Estimates, from a fitted model

Columns: ML-estimated hardness [HV]; ML-estimated heat of formation [eV atom⁻¹]
MnCuSn 326 -0.07
Sn5Au6 221 -0.14
CaGe2Ni3 571 -0.48
hexagonal Ta0.92Ti0.08Si4.2 (P6_3/mmc) 1098 -0.27
Ta0.93W0.07C 1907 -0.70
Ta0.89Re0.11 452 -0.11
Ta0.93Re0.07 319 -0.06
Bi2.92Pb0.02Te0.9494O0.0606Se1.73S0.32 98 -0.28
Nb7.31Co5.69 (R-3m) 1080 -0.14
hexagonal Zr5Sn3Fe (P6_3/mcm) 633 -0.63
HfZrTa 306 -0.07
orthorhombic TmGa2Ni (Cmcm) 481 -0.69
V2Cr3Fe5Ge3Ir3 688 -0.26
YC6 1973 -0.08
ZrNb2O7 825 -3.10
CeBr4 75 -1.88
Ni23Ge6 413 -0.25
Cd20Rh2Ho 239 -0.15
MoIrC2 1636 -0.04
Nd2Os2S2O13 620 -2.09
Cu4P3Sb4 487 -0.06
Lu3Ga5O12 1503 -2.91
Sc2Mo3 461 -0.09
ZnMg4 153 -0.05
PbS0.6O0.4 111 -0.75
SrCoGe 444 -0.44
NdAu3B 355 -0.52
CaAgIn2 206 -0.39
WCo2 1140 -0.02
CrFeNiSb 438 -0.14
Zr3Ge 845 -0.62
Er2.15Ir5B1.9Si0.1 (P4/mbm) 1001 -0.78